Output of a DFT surrogate:

At the ML-r2SCAN+U shifted to the HSE06 gap level, rhombohedral SrMn2Te4As2O4 (space group R-3m) shows a predicted optical absorption onset relative to Eg of 0.48 eV.

At the ML-r2SCAN shifted to the HSE06 gap+SOC level, hexagonal Mg2CdAs2 (space group P6_3mc) shows a predicted optical absorption onset relative to Eg of 0.13 eV.

At the ML-r2SCAN+rVV10 shifted to the HSE06 gap level, monoclinic Pu2Sb3MoI9 (space group C2/m) shows a predicted optical absorption onset relative to Eg of 0.15 eV.

At the ML-r2SCAN+rVV10 shifted to the HSE06 gap level, triclinic Na4Mg2Se5 (space group P-1) shows a predicted optical absorption onset relative to Eg of 0.20 eV.